1. LiCa<sub>2</sub>TcN<sub>4</sub>(110) surface (#31): ML-r²SCAN surface energy 0.7 J m-2